Approximate values from a learned model for possibly hypothetical materials (not simulated directly).

At the ML-r²SCAN+rVV10 level, the (0001) surface of WSeS (R3m) shows a surface energy of 0.18 J/m2.

At the ML-r²SCAN+rVV10 level, a Li2PdBr4(0 2 1) slab (Cmce, orthorhombic) shows a surface energy of 0.25 J/m2.

At the ML-r²SCAN+rVV10 level, a C7H6Cl4N2O2(0 1 0) slab (Cc, monoclinic) shows a surface energy of 0.18 J/m2.

According to ML-r2SCAN meta-GGA, the (11-20) surface of Ba2InNbO6 (R-3) has a surface energy of 1.20 J/m2.